Estimates from a network trained on simulations for possibly hypothetical materials (not first-principles results)

Calculations on CaZnGeWN4 (Cmcm) with ML-r²SCAN yield a predicted VBM–CBM gap of 0.27 eV.

Calculations on a (111)-oriented surface of Sr3Ga2O6 (P21/c) with ML-r²SCAN yield an ionization potential of 4.67 eV.

Calculations on Ba3CaZn2W2O12 (R3m) with ML-r²SCAN yield a static dielectric constant of 35.5.

With ML-r²SCAN, we obtain for CaInGa4Ru (R3m) a formation energy of -0.34 eV atom⁻¹.

With ML-r²SCAN, we obtain for a (110)-oriented surface of Ca2NiAu (Amm2) a work function Φ of 2.94 eV.

With ML-r²SCAN, we obtain for non-crystalline Si0.43La0.35Al0.22O1.715 (remark: a learned potential made the glass) a ΔE_f of -3.29 eV atom⁻¹.

With ML-HSE06, we obtain for Ca2Te5Pb8S5 (P3) a predicted VBM–CBM gap of 1.31 eV.

Calculations on non-crystalline Ge0.13Si0.12Sb0.09Se0.06S0.6 with ML-r2SCAN+D3 (remark: a learned potential made the glass) yield a ΔE_f of -0.37 eV atom⁻¹.